Estimates, from a fitted model

For each compound: ML-estimated thermal conductivity κ [W/(m K)]; ML-estimated melting temperature [kelvins]; ML-estimated Debye temperature [K]; ML-estimated shear modulus [GPa]
La$_{0.6}$Y$_{0.4}$Te$_{1.85}$: 15 1666 210 27.1
In$_{5}$Cu$_{3}$I$_{2}$Cl$_{6}$ [Cmcm, no. 63]: 0.55 574 161 10.9
FeAgSeO: 2.6 1096 208 17.8
Ca$_{2.88}$Fe$_{0.09}$Mn$_{0.024}$Zn$_{0.006}$Co$_{2}$Ti$_{3}$Se$_{12}$: 1.0 1224 234 21.6
Ba$_{6}$MnAs$_{4}$O$_{18}$: 1.9 1619 319 31.8
Yb2Gd3I3O6: 2.4 1875 231 31.1
FeAs$_{3}$: 6.1 1186 407 91
Bi2IrLi3 [P-3m1]: 15 1028 191 23.9
Tl$_{3}$AsO$_{3}$ [R3m, no. 160]: 0.77 681 139 8.7
Pt$_{2}$V$_{3}$Fe: 14 1815 386 105
BaIn2SiS6: 0.77 1328 245 19.9
Fe$_{0.96}$Sn$_{0.04}$Se: 3.9 1204 203 19.2
Cd$_{0.81}$Zn$_{0.19}$Te: 2.4 1288 168 15.5
Ce$_{3}$Gd$_{5}$O$_{12}$ [Ia-3d, no. 230]: 2.8 2405 368 59
Cs3Os3S4I4: 0.9 967 113 8.1
K$_{1.5}$Rb$_{0.5}$NaInP$_{2}$: 1.1 982 246 15.5
SnFPbSbSe$_{3}$: 0.48 886 175 17.5
Yb3Fe5O12 [Ia-3d]: 5.3 1926 479 67
Cs$_{2}$NaBr$_{3}$: 0.56 820 146 7.9
Sr$_{3}$EuWSO$_{8}$: 1.9 1671 334 43.7
Sm$_{2}$Hf$_{2}$O$_{7}$: 2.0 2625 459 94
LaAs$_{3}$O$_{9}$: 3.1 1239 362 34.7
TlPS$_{2}$: 1.1 693 155 9.4
Sr(HO)$_{2}$: 8 1016 337 19.6